Rough figures, taken from calculations and perturbed at random.

At the approximate HSE06 hybrid DFT level, the migration barrier (within the (0 0 1) plane) for Co migration by the interstitial mechanism in WS2 (P63/mmc, bulk 2H, charge 0, unpaired electrons: 1) is 0.84 eV.
In the case of Mg on Ga's site next to a vacancy of Ga in β-Ga2O3 (C2/m) (remark: Mg_Ga–v_Ga(0) can rearrange into a lower defect; Mg_Ga–v_Ga(-1) has rearranged away from the named sites; Mg_Ga–v_Ga can rearrange into a lower defect), the metastable transition level above valence band (0/-1) from approximate PBE0 is about 1.70 eV.
At the approximate HSE06 + spin-orbit coupling level, the segregation energy from the bulk for C for Si in plane 1 (site 3, with 3 Co and 2 Si as neighbours) at a contact of amorphous Co0.50Si0.50 on Si, sample 4 is 0.78 eV.
Result for Ru(0001) on MgWO4(−111) (wolframite structure) (remark: this method failed a lab check: a work of adhesion's change between two substrates), approximate r2SCAN+rVV10 level, work of separation: 1.25 J/m².
Estimated electron barrier from the lower sheet into the upper for MoSTe on WTeSe (approximate r2SCAN+rVV10 with HSE06 band edges): 0.66 eV.
For diffusion of niobium-site tungsten via niobium vacancies in niobium metal, we find the approximate r2SCAN meta-GGA vacancy formation energy to be about 2.72 eV.
Applied to substitutional fluorine on the oxygen site paired with substitutional carbon on the oxygen site in bixbyite indium sesquioxide (#206), approximate HSE06 hybrid DFT gives the binding energy (positive if they attract) (C_O(+2) + F_O(+1) + 2 e⁻ → C_O–F_O(+1)) as 0.0 eV.
For the binding energy (positive if they attract) (between neutral defects) of an indium vacancy paired with substitutional carbon on the phosphorus site in indium(III) phosphide (remark: C_P–v_In(0) can rearrange into a lower defect; C_P–v_In can rearrange into a lower defect; v_In(0) can rearrange into a lower defect; the host may rearrange around v_In(0); v_In can rearrange into a lower defect), approximate HSE06 hybrid DFT yields about 2.0 eV.
Question: For Ge_i migration in zircon-type hafnium orthosilicate (#141, neutral charge state) (remark: The lowest form's or the saddle's largest moves, in the smaller cell and then in HSE06, add up to over 0.8 Å, so HSE06's value is less sure), what is the upper bound on the migration barrier (in all three dimensions) in approximate r2SCAN meta-GGA? Answer: 1.67 eV.
The approximate r2SCAN (Ansatz, on a learned potential's structure, mesh ang: 32) number for the segregation energy per defect of a Σ = 11 (332) grain boundary in rhodium modeled in a 2-fold cell with an interstitial carbon impurity at site 1 is -0.29 eV.
Note that the approximate r2SCAN meta-GGA upper bound on the migration barrier (in all three dimensions) for Al_i migration in ordered crystalline indium gallium zinc oxide (#10, 3+ charge state) (remark: r2SCAN's barrier changed by +0.46 eV from the smaller supercell to the larger, so it may not be converged in the cell's size; In r2SCAN a form with the displaced host atom further from the guest, or the host further rearranged, lies up to 0.2 eV below the lowest compact form) is 2.94 eV.
The table lists the approximate r2SCAN (VASP, unrelaxed, cells: 4, k points: 2) segregation energy from the bulk for B for Si in plane 2 (site 1, with 4 Si as neighbours) at a contact of amorphous Ti0.50Si0.50 on Si, sample 14 as -0.9 eV.
At the approximate r2SCAN meta-GGA level, the top of the highest hop in which the guest moves for Cl migration by the vacancy mechanism in SnO2 (P42/mnm, rutile, on O's site, paired with a vacancy of O, charge +1) (remark: The lowest form has the vacancy as far from the guest as the definition allows, so they may repel, and be kept together only by the definition) is 2.13 eV.
The approximate HSE06 hybrid DFT result for the binding energy (positive if they attract) (Fermi level at mid-gap) of substitutional nitrogen on the carbon site paired with substitutional boron on the silicon site in 4H-carborundum is 0.76 eV.
In the approximate HSE06 hybrid DFT description of Te migration by the vacancy mechanism in SiC (F-43m, 3C, on Si's site, paired with a vacancy of Si, charge 0) (remark: r2SCAN's barrier changed by +0.47 eV from the smaller supercell to the larger, so it may not be converged in the cell's size; The program warned of excitonic_instability at the lowest form or on the highest hop, so an electronic state may not be the lowest; At the highest saddle the closed shell isn't the lowest electronic state), the top of the highest hop in which the guest moves is about 4.66 eV.
Checked the approximate r2SCAN meta-GGA migration barrier (within the (0 0 1) plane) for Ni migration by the interstitial mechanism in AlN (P63mc, wurtzite, charge 0) and got 0.77 eV.
